formula  symmetry  system  functional  formation energy of a close antisite pair [eV]
BiCoSi₄  P6̄2m, #189  single Si ↔ Co site swap, charge: 0  ML-r2SCAN  1.84
MnHf₃N₃  P4/nmm, #129  single Hf ↔ N site swap, charge: 0  ML-r2SCAN  8.80
Tl₄SiGeSe₃S₃  P2₁, #4  single Tl ↔ Ge site swap, charge: 0  ML-r2SCAN  1.85
GdMg₂Cd₄B₃PdO₁₄  Cm, #8  single Cd ↔ Gd site swap, charge: 0  ML-r2SCAN  0.42
Na₂SiP₂  Ibam, #72  single Na ↔ Si site swap, charge: 0  ML-r2SCAN  2.86
TlNiCo₃O₈  C2/m, #12  single Tl ↔ Ni site swap, charge: 0  ML-r2SCAN+U  2.75
ScGa₃O₃  C2/m, #12  single Sc ↔ Ga site swap, charge: 0  ML-r2SCAN  2.12
LiGa3P2Se2  P-4m2  Li and Ga on each other's sites, charge: 0  ML-r2SCAN+rVV10  1.12
Mn3Zn21Ni35Os5  P3m1  Zn and Ni on each other's sites, charge: 0  ML-r2SCAN  -0.18
Al₃In₄GaAs₈  I4̄m2, #119  single Ga ↔ In site swap, charge: 0  ML-r2SCAN+rVV10  -0.14
La₄MgIr  F4̄3m, #216  single La ↔ Mg site swap, charge: 0  ML-r2SCAN  0.80
vasilite (Pd₁₆S₇)  -  single Pd ↔ S site swap, charge: 0  ML-r2SCAN  2.22
bismuth oxyselenide  P3̄m1, #164  single O ↔ Se site swap, charge: 0  ML-r2SCAN  2.84
K₂TaNbO₆  R3, #146  single Nb ↔ Ta site swap, charge: 0  ML-r2SCAN  0.04
Tb₂Pd₂Au  P4/mbm, #127  single Au ↔ Pd site swap, charge: 0  ML-r2SCAN  0.59
MgPt₂O₆  Pbcn, #60  single Mg ↔ Pt site swap, charge: 0  ML-r2SCAN  1.37
Nb8Zr  I4/mmm  Zr and Nb on each other's sites, charge: 0  ML-r2SCAN  -0.15
Ir5Al4  P63/mcm  Al and Ir on each other's sites, charge: 0  ML-r2SCAN  1.49
Ca₆TaO₈  Fm3̄m, #225  single Ca ↔ Ta site swap, charge: 0  ML-r2SCAN  2.39
Ag3Au  Pm-3m  Ag and Au on each other's sites, charge: 0  ML-r2SCAN  0.12
LaPrMgPb  F4̄3m, #216  single Mg ↔ Pb site swap, charge: 0  ML-r2SCAN  -0.12
MgRu₂Sb₂  I4/mmm, #139  single Sb ↔ Mg site swap, charge: 0  ML-r2SCAN  1.58
BiAsTeSeS  R3m, #160  single Bi ↔ S site swap, charge: 0  ML-r2SCAN+rVV10  1.35
brownmillerite-type Ca₂MnGaO₅  Ima2, #46  single Ga ↔ Mn site swap, charge: 0  ML-r2SCAN+U  0.98